| Compound | Symmetry | Case | Method | Remark | Result |
|---|---|---|---|---|---|
| S8Se5Sn5Sr6 | P-3c1 | calculated at 300 K | ML-r2SCAN+rVV10 | - | k_L (no isotope scattering) 1.7 W/m·K |
| Cs2Ir3Mg3 | P63/mcm | - | ML-HSE06 hybrid DFT | - | estimated band gap 0.0 eV |
| MgGeO3 | Cmcm | interstitial H | an ML model of the study of a defect (r2SCAN, against HSE06's band edges) | further charges may be stable | energy of formation of the defect with the Fermi energy at the gap centre, in the growth limit that favours it 0.6 eV |
| amorphous Ta39Zn22Cu23P16 | - | - | ML-r2SCAN meta-GGA | a learned potential made the glass; the modulus is about 15% above a fully relaxed glass's | Young's modulus of elasticity 140 GPa |
| BaCu2SnSeS3 | P3 | neutral Sn vacancy, Sn-rich | ML-r2SCAN meta-GGA | - | energy of formation 3.0 eV |
| amorphous Ge38Te55S7 (at.%) | - | - | ML-r2SCAN+D3 | a learned potential made the glass | energy of formation 0.0 eV/atom |
| CsS14Sr10UY2 | P4/nmm | - | ML-r2SCAN+rVV10 | - | estimated band gap 0.0 eV |
| SrAl4O7(001)/Si2N2O(100) | - | - | ML-r2SCAN+rVV10 | this method failed a lab check | ideal work of separation 3.4 J m⁻² |
| Br3Cs5O2 | C2/m | - | ML-r2SCAN+rVV10 | - | rigidity modulus 6 GPa |
| a-Al2O3–largely disordered Ba3Ir interface | - | - | ML-r2SCAN meta-GGA | a learned potential made the glass | W_sep (unrelaxed) 2.5 J m⁻² |
| K2Se4SnSr | I222 | - | ML-r2SCAN and r2SCAN+rVV10 | - | electronic part of the relative permittivity (ε_el) 4.7 |
| amorphous Sb12Ga19Si7Se62 | - | - | ML-HSE06 hybrid DFT | a learned potential made the glass | estimated band gap excluding tail states 2.3 eV |
| As2Ba3Na4O12 | P-3 | - | ML-r2SCAN meta-GGA | without LO-TO splitting | highest phonon wavenumber at q = 0 (without LO–TO splitting) 890 1/cm |
| amorphous In69Zn31 oxide | - | - | ML-r2SCAN+rVV10 | a learned potential made the glass | Young's modulus of elasticity 105 GPa |
| MnNi2AuN | Pmma | (110) surface | an ML model of the study of adsorption in HSE06+D4 (starting from r2SCAN's structures) | - | energy change on oxygen adsorption using the HSE06 hybrid functional with Grimme's D4 dispersion 0.4 eV |
| amorphous Si68C22O10 (at.%, 2.501 g/cm3) | - | - | ML-r2SCAN+rVV10 | a learned potential made the glass | formation energy E_f -0.2 eV/atom |
| amorphous In42Se58 (at.%) | - | - | ML-r2SCAN with HSE06's shift | a learned potential made the glass; this method failed a lab check | estimated optical band gap (Tauc) 1.2 eV |
| Cr3Ni3Pd | Imm2 | - | ML-r2SCAN meta-GGA | - | estimated band gap 0.0 eV |
| CoNaO6Si2 | C2/c | - | ML-r2SCAN+U | - | m_e* 7 m0 |
| Al0.3125Ga0.6875As/Al0.4375Ga0.5625As on GaAs(001) | - | - | ML-HSE06+SOC | this method failed a lab check | conduction-band edge of Al0.4375Ga0.5625As above that of Al0.3125Ga0.6875As 0.1 eV |
| H9LiNa2O12Si3 | C2/c | - | ML-r2SCAN+rVV10 | - | bulk modulus B_0 44 GPa |
| Cu6InPt3 | P21/m | - | ML-r2SCAN meta-GGA | - | bulk modulus B_0 177 GPa |
| LaNi3 | R-3m | - | ML-DFT (PBEsol) | - | estimated band gap 0.0 eV |
| AgGaPdY | F-43m | Pd–Ag exchange defect, charge: 0 | ML-r2SCAN meta-GGA | - | energy cost of swapping two nearby atoms 0.1 eV |